Estimated by a model fitted to DFT

At the estimated DFT-r2SCAN level, As migration by the interstitial mechanism in ZnS (F-43m) (zinc-blende, charge +3) shows a migration barrier of 1.18 eV. At the ML-predicted DFT-HSE06 level, diffusion of interstitial Al in ZrO$_{2}$ (P2$_{1}$/c, no. 14) (monoclinic, charge state +1) shows a migration barrier of 2.41 eV.